{"compound": "interface of AlAs₁₋ₓSbₓ (x = 0.625) with In₀.₅Al₀.₃₇₅Ga₀.₁₂₅As, coherently strained to (001)-oriented InP", "method": "ML-HSE06 + SOC", "remark": "this method failed a lab check", "electron barrier from the first layer into the second [eV]": -0.5}
{"compound": "interface of In₀.₈₁₂₅Al₀.₁₈₇₅As₀.₆₂₅P₀.₃₇₅ with InₓAl₁₋ₓAs (x = 0.1875), coherently strained to (001)-oriented InP", "method": "ML-HSE06 + SOC", "remark": "this method failed a lab check", "electron barrier from the first layer into the second [eV]": 0.5}